Machine-learning estimates, not calculations

Crystal, Method, Remark, Interfacial work of separation [J m⁻²]
Ir (001)–N-terminated Ta2N (11−21) (ε-Fe2N structure) interface, estimated r2SCAN+rVV10, "this method has passed no lab check, and failed one on pairs that react", 3.89
Fm-3m LaMg3(111) on P-3m1 Sm2O2S(0001), estimated r2SCAN+rVV10, this method failed a lab check: work of separation, 1.57
SrMoO4 (001) covered by MgTe (11-20), estimated r2SCAN+rVV10, -, 0.7
Be (0001)–ZrO2 (001) (baddeleyite structure) interface, estimated r2SCAN+rVV10, this method failed a lab check: a work of adhesion's change between two substrates, 1.56
Hf2Ge (211) covered by TiB2 (0001), estimated r2SCAN+rVV10, -, 4.94
cubic ZrO2 (110) covered by WN (0001), estimated r2SCAN+rVV10, this method failed a lab check: work of separation, 2.42
P63/mmc Co(10-10) on Pm-3m Ni3Si(100), estimated r2SCAN+rVV10, -, 4.59
TaGe2 (0001) covered by ScB2 (0001), estimated r2SCAN+rVV10, -, 4.06
P-31c Ti6O(0001) on R-3m SmSI(0001), estimated r2SCAN+rVV10, this method failed a lab check: work of separation, 1.03
AlAs (100) covered by V (100), estimated r2SCAN+rVV10, this method failed a lab check: work of separation, 3
RuAl2 (001) covered by TaN (10-11) [P-6m2], estimated r2SCAN+rVV10, this method failed a lab check: work of separation, 3.97
IrGe (001) covered by Ru (10-11), estimated r2SCAN+rVV10, -, 3.93
SrMg2Sb2 (10-11) covered by Er (10-10), estimated r2SCAN+rVV10, this method failed a lab check: work of separation, 1.31
CoGa3 (001) covered by Ti (0001), estimated r2SCAN+rVV10, -, 3.92
P21/m Bi2In4S9(100) on F-43m CuCl(110), estimated r2SCAN+rVV10, -, 0.38
CuSe2 (010) covered by BaNbO3 (100), estimated r2SCAN+rVV10, -, 1.4